## LaGaₓSc₁₋ₓO₃ (x = 0.75)/KTaO₃ heterostructure grown on SrHfO₃(001)
an ML model of a dielectric-dependent hybrid + spin-orbit coupling results
remark: this method failed a lab check
valence-band offset (LaGa₀.₇₅Sc₀.₂₅O₃ minus KTaO₃): -0.07 eV

## β-Ga₂O₃/β-Al₀.₇₅In₀.₅Ga₀.₇₅O₃ heterostructure grown on β-Al₀.₇₅Ga₁.₂₅O₃(001)
an ML model of a dielectric-dependent hybrid + spin-orbit coupling results
remark: this method failed a lab check
valence-band offset (β-Ga₂O₃ minus β-Al₀.₇₅In₀.₅Ga₀.₇₅O₃): -0.20 eV

## SrTiO₃/LaₓBi₁₋ₓInO₃ (x = 0.5) heterostructure grown on SrTiO₃(001)
an ML model of a dielectric-dependent hybrid + spin-orbit coupling results
remark: this method failed a lab check
valence-band offset (SrTiO₃ minus La₀.₅Bi₀.₅InO₃): -0.55 eV

## LaGaₓSc₁₋ₓO₃ (x = 0.25)/LaGaO₃ heterostructure grown on K₀.₅Na₀.₅TaO₃(001)
an ML model of a dielectric-dependent hybrid + spin-orbit coupling results
remark: this method failed a lab check
valence-band offset (LaGa₀.₂₅Sc₀.₇₅O₃ minus LaGaO₃): 0.05 eV

## SrTiO₃/SrGeO₃ heterostructure grown on SrSn₀.₅Ti₀.₅O₃(001)
an ML model of a dielectric-dependent hybrid + spin-orbit coupling results
remark: this method failed a lab check
valence-band offset (SrTiO₃ minus SrGeO₃): 0.08 eV

## SrTiO₃/BaSnₓTi₁₋ₓO₃ (x = 0.25) heterostructure grown on PbHf₀.₇₅Sn₀.₂₅O₃(001)
an ML model of a dielectric-dependent hybrid + spin-orbit coupling results
remark: this method failed a lab check
valence-band offset (SrTiO₃ minus BaSn₀.₂₅Ti₀.₇₅O₃): 0.38 eV

## β-AlGaO₃/β-(AlₓGa₁₋ₓ)₂O₃ (x = 0.75) heterostructure grown on β-Ga₂O₃(010)
an ML model of a dielectric-dependent hybrid + spin-orbit coupling results
remark: this method failed a lab check
valence-band offset (β-AlGaO₃ minus β-Al₁.₅Ga₀.₅O₃): 0.13 eV

## β-Al₀.₅In₀.₂₅Ga₁.₂₅O₃/β-AlInₓGa₁₋ₓO₃ (x = 0.5) heterostructure grown on β-Ga₂O₃(010)
an ML model of a dielectric-dependent hybrid + spin-orbit coupling results
remark: this method failed a lab check
valence-band offset (β-Al₀.₅In₀.₂₅Ga₁.₂₅O₃ minus β-AlIn₀.₅Ga₀.₅O₃): 0.14 eV